Estimates from a network trained on simulations (not first-principles results)

[ML-DFT-r2SCAN] SrMgIn2Pd2 (P-62m): plasma frequency = 5.05 eV
[ML-DFT-r2SCAN] non-crystalline Te-Al-O (cation ratio Te:Al = 80:20) (remark: a learned potential made the glass): formation energy per atom (ΔEf) = -1.74 eV atom⁻¹
[ML-DFT-r2SCAN] monoclinic CuLi₃O₅ (P2₁/c, no. 14): ΔHf = -1.16 eV atom⁻¹
[ML-r2SCAN with HSE06's shift] amorphous Ge40Sb10In12Te38 (remark: a learned potential made the glass; this method failed a lab check): estimated Eg (Tauc) = 0.29 eV
[ML-DFT-r2SCAN] triclinic Ag₂Ba₂O₃ (P1̄, no. 2): ΔHf = -1.66 eV atom⁻¹
[ML-r2SCAN+rVV10] orthorhombic MgRb₂Te₂ (Ibam, no. 72): bulk modulus = 17.3 GPa
[ML-DFT-r2SCAN] CdW/a-HfO₂ gate stack (remark: a learned potential made the glass; this method failed a lab check): metal gate effective work function = 3.81 eV
[ML-DFT-r2SCAN] Ta3In3Si2SnO18 (P4/nmm), Ta and In on each other's sites, charge: 0: swap energy ΔE_swap for two nearby atoms = 0.98 eV